Estimates, from a fitted model

The ML-estimated Debye temperature of NiSnP₂ equals 281 kelvins.